# Values estimated by a neural network for real and hypothetical materials (not calculations)

ML-r²SCAN gives crystalline W3VC4 on an amorphous HfO2 substrate (remark: a learned potential made the glass) a unrelaxed work of separation of 1.54 J/m².

ML-r²SCAN gives BaTa on an amorphous HfO2 substrate (remark: a learned potential made the glass) a unrelaxed work of separation of 2.33 J/m².

ML-r²SCAN gives crystalline MoGe on an amorphous Al2O3 substrate, with 2 interfacial O atoms per nm² (remark: a learned potential made the glass) a unrelaxed work of separation of 1.53 J/m².

ML-r²SCAN gives ScAg on an amorphous ZrO2 substrate (remark: a learned potential made the glass) a unrelaxed work of separation of 3.74 J/m².

ML-r²SCAN gives Ti3Re on amorphous HfO2 (remark: a learned potential made the glass) a unrelaxed work of separation of 3.78 J/m².

ML-r²SCAN predicts that MgW on an amorphous ZrO2 substrate (remark: a learned potential made the glass) has a unrelaxed work of separation of 2.13 J/m².

ML-r²SCAN gives crystalline Ni3W on an amorphous Al2O3 substrate (remark: a learned potential made the glass) a unrelaxed work of separation of 2.03 J/m².

ML-r²SCAN gives crystalline Zr3Sc on an amorphous HfO2 substrate, with 4.5 interfacial O atoms per nm² (remark: a learned potential made the glass) a unrelaxed work of separation of 3.71 J/m².

ML-r²SCAN gives PdSb on amorphous Al2O3 (remark: a learned potential made the glass) a unrelaxed work of separation of 0.17 J/m².

ML-r²SCAN gives crystalline TiMoN2 on an amorphous ZrO2 substrate (remark: a learned potential made the glass) a unrelaxed work of separation of 2.15 J/m².

ML-r²SCAN predicts that crystalline MoAlC2 on an amorphous HfO2 substrate (remark: a learned potential made the glass) has a unrelaxed work of separation of 2.41 J/m².

ML-r²SCAN gives PdCa on amorphous HfO2 (remark: a learned potential made the glass) a unrelaxed work of separation of 2.41 J/m².

ML-r²SCAN gives Be on an amorphous ZrO2 substrate, with 4.5 interfacial O atoms per nm² (remark: a learned potential made the glass) a unrelaxed work of separation of 3.53 J/m².

ML-r²SCAN gives MnMg on amorphous HfO2 (remark: a learned potential made the glass) a unrelaxed work of separation of 1.93 J/m².

ML-r²SCAN gives BeTi on an amorphous Al2O3 substrate, with 7 interfacial O atoms per nm² (remark: a learned potential made the glass) a unrelaxed work of separation of 2.38 J/m².

ML-r²SCAN gives largely disordered MgNi on an amorphous ZrO2 substrate, with 2 interfacial O atoms per nm² (remark: a learned potential made the glass) a unrelaxed work of separation of 3.84 J/m².